Estimated by a model fitted to DFT

- molybdenite (MoS$_{2}$) [P6$_{3}$/mmc], P–Se complex (PMo–SeS): ML-HSE06 complex binding energy (positive means attraction) for Fermi level at the conduction band minimum 0.07 eV
- alpha-quartz SiO2 [P3221], vacancy of Si next to interstitial Cu: surrogate HSE06 complex binding energy (positive means attraction) for v$_{Si}^{4-}$ + Cu$_{i}^{+}$ -> (v$_{Si}$–Cu$_{i}$)$^{3-}$ 5.4 eV
- ZB GaAs, La substituting for Ga paired with vanadium in an interstitial position: surrogate HSE06 complex binding energy (positive means attraction) for La$_{Ga}^{0}$ + vanadium$_{i}^{2+}$ -> (La$_{Ga}$–vanadium$_{i}$)$^{2+}$ 0.24 eV
- ZnTe [F-43m], Ti migration by the interstitial mechanism, zinc-blende, charge 0: surrogate HSE06 migration barrier 1.17 eV
- rhombohedral LiTaO$_{3}$, As interstitial migration, singly negative: surrogate r2SCAN migration barrier 0.69 eV
- beta-Ga2O3 [C2/m], F on O's site next to interstitial Co: ML-predicted HSE06 (remark: shallow levels aren't counted) trap level E$_{t}$ − E$_{v}$ (3+/2+) 2.07 eV
- diamond cubic Si [Fd$\bar{3}$m], Ag–O complex (Ag$_{Si}$–O$_{i}$): ML-estimated HSE06 (remark: shallow levels aren't counted) trap depth E$_{c}$ − E$_{t}$ (0/-) 0.35 eV
- monoclinic HfO2 [P21/c], In on Hf's site next to interstitial C: ML-estimated HSE06 complex binding energy (positive means attraction) for In$_{Hf}^{-}$ + C$_{i}^{+}$ -> (In$_{Hf}$–C$_{i}$)$^{0}$ 0.6 eV
- monoclinic ZrO2 [P21/c], O on Zr's site next to interstitial Li: surrogate HSE06 (remark: shallow levels aren't counted) trap level E$_{t}$ − E$_{v}$ (-/2-) 3.9 eV
- alpha-quartz GeO2 [P3121], Te on O's site next to Y on Ge's site: ML-HSE06 complex binding energy (positive means attraction) for Te$_{O}^{+}$ + Y$_{Ge}^{0}$ -> (Te$_{O}$–Y$_{Ge}$)$^{+}$ 2.87 eV
- monoclinic ordered Hf$_{0.5}$Zr$_{0.5}$O$_{2}$ [Pc], Y–vacancy complex (YZr–VHf), long-range-ordered alloy: ML-predicted HSE06 (remark: shallow levels aren't counted) trap level E$_{t}$ − E$_{v}$ (0/-) 1.05 eV
- zinc-blende ZnS [F-43m], W on Zn's site next to a vacancy of Zn: ML-HSE06 (remark: shallow levels aren't counted) trap level E$_{t}$ − E$_{v}$ (2+/0) 0.18 eV
- cuprite Cu$_{2}$O, Pd interstitial migration, net charge 0: ML-predicted HSE06 migration barrier 0.59 eV
- zincblende InP, B–W complex (BIn–WIn): ML-predicted HSE06 (remark: shallow levels aren't counted) trap level E$_{t}$ − E$_{v}$ (+/0) 1.3 eV
- zincblende Si$_{0.5}$Ge$_{0.5}$, Sb–N complex (Sb$_{Si}$–N$_{i}$), long-range-ordered alloy: ML-estimated HSE06 complex binding energy (positive means attraction) for neutral defects 1.06 eV
- theta-Al$_{2}$O$_{3}$, Ca–F complex (CaAl–FO): ML-predicted HSE06 (remark: shallow levels aren't counted) trap level E$_{t}$ − E$_{v}$ (+/0) 0.38 eV